Approximate values from a learned model for real and hypothetical materials (not calculations).

When Pd<sub>3</sub>Sn deposited on Si(111) is calculated with ML-r²SCAN with HSE06 band edges (remark: this method failed a lab check), the electron injection barrier is 0.62 eV.
We ran ML-DFT-r2SCAN on a neutral Ge monovacancy in GeCu<sub>2</sub> (Fd-3m) (Ge-rich) and found that its energy of formation is 0.52 eV.
We ran ML-DFT-HSE06 on Hg30ZnSrO32 (P4/mmm) and found that its predicted band-gap energy is 0.34 eV.
When NbH2 (Fm-3m) is calculated with ML-DFT-r2SCAN, the electron-phonon resistivity at 300 K is 16.7 μΩ·cm.
We ran ML-DFT-HSE06 on Si<sub>23.1</sub>Y<sub>9.2</sub>Ti<sub>4.4</sub>O<sub>52.6</sub>N<sub>10.8</sub> glass (remark: a learned potential made the glass) and found that its predicted band gap E<sub>g</sub> including band-tail states is 3.73 eV.
When Cs<sub>2</sub>AmO<sub>4</sub> (I4/mmm) is calculated with ML-DFT-r2SCAN, the bulk elastic modulus is 44.6 GPa.
When largely disordered Ti3Al on amorphous HfSiO4 with 7 O/nm² between them is calculated with ML-DFT-r2SCAN (remark: a learned potential made the glass; this method failed a lab check), the effective work function (EWF) is 4.02 eV.
When amorphous As28Ge25Ga17S30 is calculated with ML-r²SCAN+rVV10 (remark: a learned potential made the glass), the Young's modulus is 48.9 GPa.
We ran an ML model of a dielectric-dependent hybrid with spin–orbit coupling on the junction between β-(Al<sub>0.375</sub>Ga<sub>0.625</sub>)<sub>2</sub>O<sub>3</sub> and β-AlIn<sub>0.5</sub>Ga<sub>0.5</sub>O<sub>3</sub>, pseudomorphic on β-Al<sub>0.5</sub>Ga<sub>1.5</sub>O<sub>3</sub>(−201) (remark: this method failed a lab check) and found that its barrier height for holes going from the first layer to the second layer is -0.40 eV.
When HfMo<sub>2</sub>(100) on top of VFeSb(110) is calculated with ML-r²SCAN+rVV10 (remark: this method failed a lab check), the work of separation is 4.01 J m⁻².
We ran ML-r²SCAN with HSE06's shift on Zr<sub>15.6</sub>La<sub>12.8</sub>Ge<sub>7.1</sub>O<sub>64.5</sub> glass (remark: a learned potential made the glass; this method failed a lab check) and found that its predicted optical band gap (Tauc) is 5.29 eV.
When Ba<sub>2</sub>(PO<sub>4</sub>)I (Pbca) is calculated with ML-DFT-HSE06, the predicted band-gap energy is 5.69 eV.